About these data: all values are estimated by a machine-learned model of the named method and are neither calculated nor measured. Some random noise has been added.

The relaxed work of separation that estimated r2SCAN assigns to an interface holding phosphorus at a coverage of 1.83 ML between Bi(0001) and BaO-terminated BaTiO3(001) (remark: not checked against measurements) is 0.1 J/m².
In this work, the interfacial dopant segregation energy for the Sn_Si substitutional defect at the interface of TaN on Si(111) (remark: an idealized interface) at the estimated r2SCAN level is 0.0 eV.
The estimated r2SCAN result for the minimum segregation energy (interface minus semiconductor interior, at the most favourable site) of one ruthenium atom in an interstitial position located at the Si(110)/CaSi boundary (remark: an idealized interface) is -1.8 eV.
When a layer of RuAl(110) on a substrate of MoB(112) with boron at a dose of 2.6e14 cm^-2 sandwiched between them (remark: not checked against measurements) is treated with estimated r2SCAN, the film-substrate work of separation (including relaxation, with the impurity remaining on the surface where it is more stable) is 3.9 J/m².
The predicted interface segregation energy (lowest-energy interface site minus semiconductor bulk site) for gallium on a host lattice site placed at the La-on-Si(111) interface (remark: an idealized interface), using estimated r2SCAN, is -0.8 eV.
The estimated HSE06 result for the binding energy (positive if they attract) (between neutral defects) of Cl on O's site next to Sb on O's site in theta-Al2O3 (C2/m) is 1.37 eV.
If you need the binding energy for neutral pair from neutral constituents (positive if bound) for the W_{Si}–Fᵢ center in zinc blende Si₀.₅Ge₀.₅ (#216, ordered alloy), estimated HSE06 gives about 1.5 eV.
We consider bismuth occupying one Si site at the interface of Zr5Ge3 on SiGe(100) (remark: an idealized interface), for which the estimated r2SCAN bulk-to-interface transfer energy (dopant energy at the best interface site minus that in the semiconductor) is -1.59 eV.
With estimated HSE06, the binding energy (positive if they attract) (between neutral defects) for the (O(N)–Bi(N)) defect complex in β-trisilicon tetranitride is -0.6 eV.
In the case of the Ag_{Si}–Cr_{Si} complex in zinc-blende SiGe (compositionally ordered alloy), the complex binding energy for neutral defects (> 0 is attractive) from estimated HSE06 is 0.5 eV.
In the estimated r2SCAN description of NiGe on Si(110) with one zinc atom in place of a host Si atom at the interface (remark: an idealized interface), the interface segregation energy (referenced to the dopant inside the semiconductor, negative if the best interface site attracts it) is -1.4 eV.
Checked the estimated HSE06 neutral-interstitial binding energy for the complex formed when an interstitial vanadium atom joins a vacant site bordered by one Ga in substitutional positions in diamond-cubic Ge (Fd-3m) and got 3.42 eV.
Here the interstitial trapping energy for the defect in diamond cubic silicon (Fd$\bar{3}$m) made by adding an interstitial fluorine atom to the dopant-decorated vacancy As2V (remark: all defects neutral) is given by estimated HSE06 as 2.57 eV.
Here the binding energy of the complex (> 0 is attractive) for neutral pair from neutral constituents for a chlorine dopant on a carbon site adjacent to an antimony dopant on a silicon site in 3C-SiC is given by estimated HSE06 as about 0.14 eV.
Next is one ruthenium atom in an interstitial position located at the Si(100)/amorphous Al0.6Si0.4O1.7 boundary (remark: an idealized interface; a learned potential made the glass), where estimated r2SCAN puts the best-site segregation energy (interface minus semiconductor interior) at 0.0 eV.
Density functional theory with estimated HSE06 puts the binding energy Eb for neutral pair from neutral constituents (positive if bound) for a Mg dopant on a Ge site neighboring an O interstitial (Mg_Ge–O_i) in α-quartz GeO2 at 2.4 eV.
